Estimates from a network trained on simulations (not first-principles results)

ML-r²SCAN predicts that V(Nb)⁰ in Nb4CoGe (P4/mcc) (Nb-rich chemical potentials) has a formation energy of 2.86 eV.